Calculated results with some random noise added

compound & symmetry & case & theory & remark & result \\
\hline
wurtzite GaN & - & Mg on Ga's site next to Zn on Ga's site & approximate HSE06 & - & binding energy (positive if they attract) (between neutral defects) 0.01 eV \\
4H-SiC & - & extra O atom between lattice sites as a nearest neighbour of the Ga_Si substitutional defect & approximate HSE06 & - & energy gain upon Ga_Si(-1) + O_i(-2) → Ga_Si–O_i(-3) -1.18 eV \\
HfZrO4 & Pc & one C atom in place of a host O atom and the O monovacancy on neighbouring sites, an ordered alloy & approximate HSE06 & the host may rearrange around C_O–v_O(+6); C_O–v_O(+6) may not be converged; the host may rearrange around C_O(+4) & binding energy (positive if they attract) (C_O(+4) + v_O(+2) → C_O–v_O(+6)) -0.61 eV \\
α-Al2O3 & - & substitutional N on the O sublattice paired with Zr in place of one Al atom & approximate HSE06 & N_O–Zr_Al(+4) may not be converged; the host may rearrange around N_O–Zr_Al(+4) & charge transition level (+4/+2) below the conduction band minimum 7.57 eV \\
Si & - & C_Si + V_Si complex carrying total charge -1, diamond-cubic, unpaired electrons: 1 & approximate r2SCAN & - & diffusion barrier (in all three dimensions) 2.33 eV \\
bixbyite In2O3 & - & complex of N in place of one O atom and a F atom at an interstitial site & approximate HSE06 & N_O–F_i can rearrange into a lower defect; F_i can rearrange into a lower defect & binding energy of the -1 complex 0 eV \\
HfSiO4 & I41/amd & Y substituting for Hf adjacent to substitutional Al on the Si site & approximate HSE06 & - & binding energy when E_F lies at mid-gap -0.35 eV \\
zircon-type ZrSiO4 & - & vacancy of Zr next to interstitial H & approximate HSE06 & - & thermodynamic charge transition level (-1/-3) from the valence band 1.95 eV \\
cubic BN & - & Sb atom at an interstitial site, q = -1 & approximate r2SCAN & - & kinetic barrier to long-range diffusion (in all three dimensions) 5.94 eV \\
rhombohedral LaAlO3 & - & O monovacancy as a nearest neighbour of one Ca atom in place of a host La atom & approximate HSE06 & - & binding energy (positive if they attract) (Ca_La(0) + v_O(+2) → Ca_La–v_O(+2)) 0.24 eV \\
HfO2 & - & Hf-site Ti with an adjacent Hf vacancy with charge -4, polar orthorhombic & approximate HSE06 & - & migration barrier (along [0 0 1]) 2.7 eV \\
beta-Ga2O3 & C2/m & Ga_i interstitial beside substitutional S on the O sublattice & approximate HSE06 & S_O–Ga_i(+5) may not be converged; S_O–Ga_i(+3) may not be converged & transition level above valence band (+5/+3) 0.55 eV \\
tetragonal rutile SnO2 & - & H_i interstitial beside the O vacancy & approximate HSE06 & the atom fills the vacancy & association energy for v_O(0) + H_i(+1) → v_O–H_i(+1) 0.52 eV \\
SiO2 & - & N interstitial in the -1 charge state, α-quartz & approximate r2SCAN & The lowest form's or the saddle's largest moves, in the smaller cell and then in HSE06, add up to over 0.8 Å, so HSE06's value is less sure & kinetic barrier to long-range diffusion (in all three dimensions) 1.51 eV \\
diamond-cubic Ge & Fd-3m & interstitial F next to interstitial F & approximate HSE06 & - & ε(0/-2) above the valence band maximum 0.67 eV \\
wurtzite AlN & - & Mg substituting for Al paired with Mg on the Al site & approximate HSE06 & - & pair binding energy at total charge -2 -0.93 eV \\
cubic Sc2O3 & Ia-3 & F_O-H_i pair & approximate HSE06 & - & charge-neutral pair binding energy 3.41 eV \\
2H-MoS2 & P63/mmc & sulfur vacancy & approximate HSE06 & - & energy of the -1/-2 transition above the valence band top 1.48 eV \\
monoclinic ZrO2 & P21/c & substitutional Si on the Zr sublattice next to an Y_Zr substitution & approximate HSE06 & the host may rearrange around Si_Zr–Y_Zr(+1) & transition level above valence band (+1/0) 1.18 eV \\
CuAu-I ordered InGaAs2 & P-4m2 & Zn on the Ga sublattice directly beside Sn on the In sublattice, an ordered alloy & approximate HSE06 & - & energy gain upon Sn_In(+1) + Zn_Ga(-1) → Sn_In–Zn_Ga(0) 0.18 eV \\
litharge-type SnO & - & In on Sn's site next to a vacancy of O & approximate HSE06 & - & neutral-state association energy 0.22 eV \\
diamond & - & complex of substitutional arsenic on the carbon sublattice and substitutional tin on the carbon sublattice & approximate HSE06 & As_C–Sn_C(+1) may not be converged; As_C–Sn_C(0) may not be converged & ε(+1/0) − E_V 4.3 eV \\
tetragonal GeO2 & - & N on O's site next to a vacancy of O & approximate HSE06 & - & transition level above valence band (+1/-1) 3.27 eV \\
zinc-blende GaAs & F-43m & one As atom in place of a host Ga atom with Be at a site normally held by Ga as its nearest neighbour & approximate HSE06 & - & charge-conserving binding energy for As_Ga(0) + Be_Ga(-1) → As_Ga–Be_Ga(-1) 0.57 eV \\